CoCuGa₄Ni₁₀Sr (P2, no. 3) / ML-DFT-r2SCAN / ε′(633 nm): -8.6
Au₈Cl₂CuIr₁₁ (P4/mmm, no. 123) / ML-DFT-r2SCAN / ε′(633 nm): -8.2
Ga₃PdV₄ (P4̄m2, no. 115) / ML-DFT-r2SCAN / ε′(633 nm): 6.9
MgPd₄ (P3m1, no. 156) / ML-DFT-r2SCAN / ε′(633 nm): -8.6
AlCuPtZr (P6₃/mmc, no. 194) / ML-DFT-r2SCAN / ε′(633 nm): 10.7
AlPd₄Y₅ (P4/mmm, no. 123) / ML-DFT-r2SCAN / ε′(633 nm): -4.3
AgZn14Ga (Amm2) / ML-DFT-r2SCAN / ε′(633 nm): -26.1
As₃Sc₁₀V₃ (P6̄2m, no. 189) / ML-DFT-r2SCAN / ε′(633 nm): 2.8
Ba₂Si₆Zn₃ (Cmcm, no. 63) / ML-DFT-r2SCAN / ε′(633 nm): 12.6
Pd4PtAu4 (I4/mmm) / ML-DFT-r2SCAN / ε′(633 nm): -9.9
Ni₅Pd₆S (Immm, no. 71) / ML-DFT-r2SCAN / ε′(633 nm): -9.5
CaIn₉Pd₂ (P6/mmm, no. 191) / ML-DFT-r2SCAN / ε′(633 nm): -23.4
LuIr3Si7 (R-3c) / ML-DFT-r2SCAN / ε′(633 nm): 20.3
C₃Cr₂Ti₂ (C2/m, no. 12) / ML-DFT-r2SCAN / ε′(633 nm): 3.6
Si₅Y₃Zr (P6₃/mcm, no. 193) / ML-r²SCAN+rVV10 / ε′(633 nm): 6.1
Ir5In3 (Cmmm) / ML-DFT-r2SCAN / ε′(633 nm): -4.9